Estimated by a model fitted to DFT

ML-HSE predicts that a substitutional Pd dopant neighboring a substitutional Sn dopant in Si (remark: shallow levels aren't counted) has a trap level E<sub>t</sub> − E<sub>v</sub> (0/-) of 0.97 eV.

ML-estimated HSE gives F on O's site next to Zr on Zn's site in wurtzite ZnO [P63mc] an E<sub>b</sub> for F<sub>O</sub><sup>+</sup> + Zr<sub>Zn</sub><sup>2+</sup> + 2 e⁻ → (F<sub>O</sub>-Zr<sub>Zn</sub>)<sup>+</sup> (positive if bound) of -0.73 eV.

estimated HSE gives a substitutional Hf impurity at the Ga site neighboring a H interstitial defect in GaN (remark: shallow levels aren't counted) a trap level E<sub>t</sub> − E<sub>v</sub> (2+/0) of 2.1 eV.

ML-HSE predicts that As<sub>i</sub> diffusion in rhombohedral YOF (charge state +3) has a migration barrier of 1.7 eV.